formula  symmetry  case  method  remark  result
HgCs4Sb2  No. 166  for T = 300 K  ML-r²SCAN+rVV10  -  monoisotopic lattice thermal conductivity 0.51 W/(m·K)
Ti3La2O9  No. 4  -  ML-r²SCAN+rVV10  without LO-TO splitting  top zone-centre optical mode 850 cm-1
tetragonal AgYTe2 (100) with a trigonal SiO2 (01-11) overlayer, fit 2  -  -  ML-r²SCAN+rVV10 with HSE06 band edges  -  VBO (SiO2 − AgYTe2) -4.23 eV
Lu2SeS2 (015)  No. 71  -  ML-r²SCAN+rVV10  -  specific surface energy 0.67 J/m²
Na5Ge2As3Pt3S11  No. 19  -  ML-DD-RSH-CAM with spin-orbit coupling  -  estimated E_gap 3.06 eV
amorphous Sb63La37 oxynitride with 6% N  -  -  ML-r2SCAN meta-GGA  a learned potential made the glass  estimated band gap Eg including band-tail states 2.74 eV
Ta4Ca5O15 (0001)  No. 165  -  ML-r2SCAN meta-GGA  -  valence band maximum below the vacuum level 5.72 eV
4H-SiC channel with an amorphous Mg0.7La0.3O0.99N0.11 dielectric  -  -  ML-r²SCAN with hybrid band edges  a learned potential made the glass; this method failed a lab check  ΔEc (Mg0.7La0.3O0.99N0.11 minus 4H-SiC) -0.16 eV
Ni14Cu22ZnSc32  No. 55  -  ML-r2SCAN meta-GGA  -  enthalpy of formation -0.34 eV per atom
ordered Ga0.5Al1.5O3  No. 148  oxygen-site nitrogen (N(O)), optimal growth conditions for forming the defect  ML-r²SCAN with HSE06 band edges  further charges may be stable  defect formation energy at mid-gap 2.52 eV
Tl2Se2O7  No. 1  -  ML-r2SCAN meta-GGA  -  B0 19.1 GPa
In0.4375Al0.5625As0.375Sb0.625/AlSb0.8125As0.1875 heterojunction on AlSb(001)  -  -  ML-HSE06 + spin-orbit coupling  this method failed a lab check  VBO (In0.4375Al0.5625As0.375Sb0.625 − AlAs0.1875Sb0.8125) 0.06 eV
monolayer WSe2 channel with an amorphous La0.6P0.4O1.9 dielectric  -  -  ML-r²SCAN with hybrid band edges  a learned potential made the glass; this method failed a lab check  ΔEc (La0.6P0.4O1.9 minus WSe2) 2.98 eV
Sc5Si3 contact to Si (111), with interfacial Pd  -  -  ML-r²SCAN with HSE06 band edges  this method failed a lab check  electron injection barrier 0.26 eV
ZnGeAs2  No. 122  germanium-site titanium (Ti(Ge)), optimal growth conditions for forming the defect  ML-r²SCAN with HSE06 band edges  further charges may be stable  defect formation energy at mid-gap 1.13 eV
Bi2AsS2  No. 12  sulfur-site phosphorus (P(S))  ML-r²SCAN+rVV10 with HSE06 band edges  further charges may be stable  ε(0/+) − Ev 0.03 eV